compound & symmetry & method & position of the lowest plasmon resonance [eV] \\
\hline
Sr$_{2}$Ca$_{3}$La$_{2}$Ga$_{3}$Ni$_{5}$ & Pnma & ML-r²SCAN & 11.5 \\
HfFeMnIr & F-43m & ML-r²SCAN & 16.1 \\